PbKF3 (Pnma, #62) by ML-r2SCAN+rVV10 → vibrational free energy at 600 K -179 meV/atom